Surrogate-model predictions

Within ML-predicted r²SCAN+rVV10, a film of Nb(110) on MoSi2(001) (remark: this method has passed no lab check, and failed one on pairs that react) is found to have a work of separation of 4.37 J/m^2.
Pm-3m ErMg(111) on R3m InSe(0001) was studied in ML-predicted r²SCAN+rVV10 (remark: this method failed a lab check: work of separation), where its work of separation equals 2.43 J/m^2.
Ir4Si5(001)/Ca2GeO4(101) was studied in ML-predicted r²SCAN+rVV10 (remark: this method failed a lab check: work of separation), where its work of separation equals 1.5 J/m^2.
Within ML-predicted r²SCAN+rVV10, a film of TiAl(101) on NiSi(011) (remark: this method has passed no lab check, and failed one on pairs that react) is found to have a work of separation of 3.14 J/m^2.
WP2(010)/ZnO2H2(001) was studied in ML-predicted r²SCAN+rVV10 (remark: this method failed a lab check: work of separation), where its work of separation equals 1.19 J/m^2.
Within ML-predicted r²SCAN+rVV10, Fm-3m Ir(110) on Pa-3 PdSb2(110) is found to have a work of separation of 3.53 J/m^2.
Re(0001) on HfO2(210) (polar orthorhombic hafnia structure) was studied in ML-predicted r²SCAN+rVV10 (remark: this method failed a lab check: a work of adhesion's change between two substrates), where its work of separation equals 1.76 J/m^2.
Within ML-predicted r²SCAN+rVV10, Ag(110)/ZnV2O6(001) (remark: this method failed a lab check: work of separation) is found to have a work of separation of 0.66 J/m^2.
Sr2Ta2O7(010)/Sb2Se3(100) was studied in ML-predicted r²SCAN+rVV10, where its work of separation equals 0.25 J/m^2.
ThIr5(11-21)/KErTe2(0001) was studied in ML-predicted r²SCAN+rVV10 (remark: this method failed a lab check: work of separation), where its work of separation equals 0.63 J/m^2.
Within ML-predicted r²SCAN+rVV10, PdAs2(111)/hexagonal MoS2(0001) (remark: this method failed a lab check: work of separation) is found to have a work of separation of 0.81 J/m^2.
BeO(11-20)/AgI(110) was studied in ML-predicted r²SCAN+rVV10, where its work of separation equals 0.23 J/m^2.